Estimates, from a fitted model

Table. ML-estimated elastic constant C44 [GPa].
Dy3Co29Si4N10 | 101
IrB12 | 212
YbGe3 | 52
Lu0.3Ho0.7 | 26.8
Hf0.97Te1.5As0.5 | 33.2
BaB2PtO6 (R3c) | 22.5
GeC | 178
Fe4.9Co5.1 | 132
CuIr3 | 177
SrOs2 | 48.5
LuPdGa | 54
Cs5Cu2BrO7 | 9.1
Ta4Ru5 | 76
Rb5TiCd3F15 | 17.0
BAlN2 | 150
Ag2Sb4S11 | 15.7
Nb2ZnPb3O9 | 54
Ba2La1.88O12PdSr0.12W2 | 40.2
Zn4Sb2O | 14.6
CePt3 | 47.5
CrGaCu | 59
CoAl0.2Ga0.8 | 115
CaIF | 13.2
Ni2Pt | 114